Predictions of a model fitted to DFT for real and hypothetical materials (not first-principles results)

We ran ML-DFT-r2SCAN on ZnC4O4·2H2O (#15) and found that its RI is 1.63.